These calculated values have been blurred a little, so none is exact.

At the approximate HSE level, the binding energy (positive if they attract) (between neutral defects) for a complex of a Te substitutional and a Ge substitutional ($\mathrm{Te_{Si}}$–$\mathrm{Ge_{Si}}$) in diamond cubic Si (Fd$\bar{3}$m) is about 0.37 eV.
Within the approximate r²SCAN approximation, the transition level above valence band (-1/-3) for a complex of an O-site vacancy and a Ge dopant on a La site ($\mathrm{V_{O}}$–$\mathrm{Ge_{La}}$) in hexagonal La$_{2}$O$_{3}$ (P$\bar{3}$m1) takes the value about 3.96 eV.
The predicted migration barrier (in all three dimensions) for $\mathrm{Au_{i}}$ migration in zinc blende AlAs (1- charge state), using approximate HSE, is 0.87 eV.
What does approximate HSE give for the binding energy (positive if they attract) (between neutral defects) of a complex of an Y dopant on a Hf site and a W dopant on a Hf site ($\mathrm{Y_{Hf}}$–$\mathrm{W_{Hf}}$) in baddeleyite-type HfO$_{2}$? about 2.8 eV.
